Machine-learning estimates, not calculations

Q: What does estimated r2SCAN+rVV10 give for a ZrC (100)/perovskite CaSnO$_3$ (100) stack (remark: this method failed a lab check: work of separation)?
A: The interfacial work of separation is 1.7 J/m2.

Task: estimate the estimated r2SCAN+rVV10 result for a CrN (100)/CaH$_2$ (001) stack.
Answer: interfacial work of separation 1.2 J/m2

Task: estimate the estimated r2SCAN+rVV10 result for a BaZnO$_2$ (10$\bar{1}$0)/CdSnAs$_2$ (101) stack.
Answer: interfacial work of separation 0.8 J/m2

Task: estimate the estimated r2SCAN+rVV10 result for Fm-3m Tl2PtCl6(110) on P42/mnm MnF2(100).
Answer: interfacial work of separation 0.3 J/m2

Task: estimate the estimated r2SCAN+rVV10 result for an In (101)/Mo$_2$C (010) stack.
Answer: interfacial work of separation 2.6 J/m2

Task: estimate the estimated r2SCAN+rVV10 result for a TiAl$_3$ (001)/Zr (0001) stack.
Answer: interfacial work of separation 4 J/m2

Task: estimate the estimated r2SCAN+rVV10 result for Pmmn Ag3Sn(001) on Fm-3m HfN(100).
Answer: interfacial work of separation 1.7 J/m2

Task: estimate the estimated r2SCAN+rVV10 result for an AuZn (111)/Ag$_5$SbS$_4$ (010) stack (remark: this method failed a lab check: work of separation).
Answer: interfacial work of separation 1.1 J/m2

Task: estimate the estimated r2SCAN+rVV10 result for a SrSe (100)/CdP$_2$ (010) stack.
Answer: interfacial work of separation 0.5 J/m2

Q: What does estimated r2SCAN+rVV10 give for a Pd$_3$Sn (111)/MgPd (111) stack?
A: The interfacial work of separation is 2.7 J/m2.

Task: estimate the estimated r2SCAN+rVV10 result for Pm-3m MgPd(111) on Fm-3m LaMg3(111).
Answer: interfacial work of separation 2.8 J/m2

Q: What does estimated r2SCAN+rVV10 give for a Ru (10$\bar{1}$1)/Pd$_7$Se$_2$ (100) stack?
A: The interfacial work of separation is 3.7 J/m2.

Q: What does estimated r2SCAN+rVV10 give for P-3m1 HfTe2(0001) on P-4m2 Si3Ge(210) [diamond structure (310)] (remark: this method failed a lab check: work of separation)?
A: The interfacial work of separation is 0.5 J/m2.

Q: What does estimated r2SCAN+rVV10 give for a LaRh (010)/NaInS$_2$ (10$\bar{1}$4) stack (remark: this method failed a lab check: work of separation)?
A: The interfacial work of separation is 1.3 J/m2.

Task: estimate the estimated r2SCAN+rVV10 result for a TaAs$_2$ (20$\bar{1}$)/ScSe (100) stack.
Answer: interfacial work of separation 1.7 J/m2

Q: What does estimated r2SCAN+rVV10 give for a HfSe$_2$ (0001)/BP (110) stack?
A: The interfacial work of separation is 0.3 J/m2.

Q: What does estimated r2SCAN+rVV10 give for a VRh$_3$ (111)/InSb (111)A stack (remark: this method failed a lab check: work of separation)?
A: The interfacial work of separation is 2.6 J/m2.

Q: What does estimated r2SCAN+rVV10 give for a Bi$_4$O$_7$ (010)/RbLuS$_2$ (0001) stack?
A: The interfacial work of separation is 1.2 J/m2.

Task: estimate the estimated r2SCAN+rVV10 result for a MgAl$_2$O$_4$ (111)/LaInO$_3$ (110) stack.
Answer: interfacial work of separation 2.3 J/m2

Q: What does estimated r2SCAN+rVV10 give for I4/mcm V5Si3(110) on P-4m2 AlGaAs2(100) [zincblende (110)] (remark: this method failed a lab check: work of separation)?
A: The interfacial work of separation is 2.6 J/m2.

Q: What does estimated r2SCAN+rVV10 give for a WP$_2$ (021)/Co$_2$Si (001) stack?
A: The interfacial work of separation is 3.3 J/m2.

Q: What does estimated r2SCAN+rVV10 give for the Al$_3$Sc (111)–ReO$_3$ (110) interface (remark: this method has passed no lab check, and failed one on pairs that react)?
A: The interfacial work of separation is 2 J/m2.

Task: estimate the estimated r2SCAN+rVV10 result for a MnPS$_3$ (001)/cubic CuI (110) stack.
Answer: interfacial work of separation 0.2 J/m2

Task: estimate the estimated r2SCAN+rVV10 result for a TiSi (210)/NiSi (001) stack.
Answer: interfacial work of separation 3.3 J/m2

Task: estimate the estimated r2SCAN+rVV10 result for a 1T'-MoTe$_2$ (001)/SnO$_2$ (101) stack (remark: this method failed a lab check: work of separation).
Answer: interfacial work of separation 0.4 J/m2

Q: What does estimated r2SCAN+rVV10 give for a Sn (110)/Sc$_3$InN (111) stack?
A: The interfacial work of separation is 2.3 J/m2.

Q: What does estimated r2SCAN+rVV10 give for Ce(001) on HfGeO4(112) (scheelite structure) (remark: this method failed a lab check: a work of adhesion's change between two substrates)?
A: The interfacial work of separation is 3.1 J/m2.

Task: estimate the estimated r2SCAN+rVV10 result for a Zr$_2$Ni (110)/BiTi$_8$O$_7$ (010) stack.
Answer: interfacial work of separation 2.7 J/m2

Q: What does estimated r2SCAN+rVV10 give for a V$_2$C (111)/NaTlO$_2$ (10$\bar{1}$4) stack (remark: this method failed a lab check: work of separation)?
A: The interfacial work of separation is 3.3 J/m2.

Q: What does estimated r2SCAN+rVV10 give for a Zr (0001)/LaLuO$_3$ (100) stack (remark: this method failed a lab check: work of separation)?
A: The interfacial work of separation is 2.2 J/m2.

Task: estimate the estimated r2SCAN+rVV10 result for a HfB$_2$ (11$\bar{2}$0)/Ni (100) stack.
Answer: interfacial work of separation 4.2 J/m2

Task: estimate the estimated r2SCAN+rVV10 result for a SrHg (100)/Cs$_2$HgO$_2$ (001) stack (remark: this method failed a lab check: work of separation).
Answer: interfacial work of separation 0.3 J/m2